A fitted model's guesses for real and hypothetical materials (not first-principles results).

ML-DFT-r2SCAN gives Y5Lu3O12 (space group I212121) (at 300 K) a lattice thermal diffusivity of 4.6 mm²/s. ML-DFT-r2SCAN gives cubic FeGeMnTa (space group F-43m, No. 216) an electron Frohlich coupling of 0.248. ML-DFT-r2SCAN gives tetragonal CoIr₈ (space group I4/mmm, No. 139) a volume of 13.9 Å³/atom. ML-DFT-r2SCAN predicts that rhombohedral Ca₃H₄LaSc₄Zr (space group R3m, No. 160) has a wavelength (dip in reflectance) of 478 nm. ML-DFT-r2SCAN gives monoclinic Ge₂SiSr₂ (space group C2/m, No. 12) a wavelength (dip in reflectance) of 589 nm. ML-DFT-r2SCAN predicts that monoclinic In₃NiPd (space group P2₁/m, No. 11) has a states at the Fermi level of 0.360 per eV per atom. ML-DFT-r2SCAN gives Zr6Al3Mo4IrN5 (space group P3m1) a lowest plasma frequency of 1.25 eV. ML-DFT-r2SCAN predicts that orthorhombic Cu₅Ge₈Mn₆Yb (space group Amm2, No. 38) has an interband ε2 (0.75 eV) of 45.7. ML-r2SCAN+rVV10 gives NbRh₃ (111) (Pm-3m)/Ca (111) (Fm-3m) a contact potential of 1.89 eV. ML-DFT-HSE06 gives CsTl3I4 (space group R3m) an estimated least direct gap of 3.29 eV. ML-DFT-r2SCAN gives Ta3Ti3Mn4NbAl (space group R-3m) a states at the Fermi level of 0.617 per eV per atom. ML-r2SCAN+U gives monoclinic CoNi₃O₆Te (space group C2/c, No. 15) a vibrational free energy (200 K) of 52.3 meV/atom.